# Output of a DFT surrogate

[ML-r2SCAN+rVV10] film of Ru(0001) on Ti-terminated 211 MAX-structured Ti2SC(0001): film–substrate separation = 2.28 Å
[ML-r²SCAN] YIrCuSi2 (I-4m2, No. 119): DOS at EF = 0.505 per eV per atom
[ML-r²SCAN] Ca3Ga9Zn2 (Immm): intensity reflection coefficient at 550 nm = 64.8 %
[ML-r2SCAN + spin-orbit coupling] Lu8Hf3Se18 (C2): linear-in-k valence-band spin-splitting parameter = 0.1029 eV Å
[ML-r²SCAN] CrPd9Sn2 (Cc, No. 9): maximum spin moment within an atomic sphere = 3.44 μB
[ML-r2SCAN+rVV10] Y2PS (R3m, No. 160): absorption cross section per unit volume of a small sphere in water from 700 to 1350 nm = 15.4 μm²/μm³
[ML-r2SCAN+rVV10] KPuS2 (R-3m): separation of the two highest valence bands in the VBM spin channel = 0.216 eV
[ML-r²SCAN] Tc5Mo3 (C2/m, No. 12): ρ × λ (worst axis) = 7.9 ×10⁻¹⁶ Ω m²